Output of a DFT surrogate

With ML-r2SCAN+U and HSE06, we obtain for Cr2UO6 (space group C2) an ion-clamped dielectric constant of 5.5. Calculations on the In (101)–monolayer TiS3 interface with ML-r2SCAN+rVV10 yield a rigid work of separation of 0.5 J m⁻². Calculations on I2S2Te (space group P-3c1) with ML-evGW0 yield a predicted electronic band gap of 1.7 eV. Calculations on Cmce BaSiN2 (010) grown on Fd-3m Ge (110) with ML-r2SCAN+rVV10 with HSE06 band edges yield a valence band offset E_v(BaSiN2) − E_v(Ge) of -0.6 eV. Calculations on LaTaRh2Sb2 (space group Cc) with ML-r2SCAN+rVV10 yield an effective mass (holes) of 1.0 m_e. With ML-HSE06 with spin–orbit coupling, we obtain for Si0.84375Ge0.15625/Ge0.9375Sn0.0625 on In0.3125Al0.6875As(110) (remark: this method failed a lab check) a valence band offset E_v(Si0.84375Ge0.15625) − E_v(Ge0.9375Sn0.0625) of -0.5 eV. With ML-r2SCAN+rVV10, we obtain for a dilute B solute on C's site in C (space group P63/mmc) a solution energy referenced to the solute's elemental chemical potential of 1.0 eV. Calculations on Mo2W2S5O4 (space group P-1) with ML-r2SCAN+rVV10 yield a mean linear CTE at 300 K of 6 ×10⁻⁶ K⁻¹.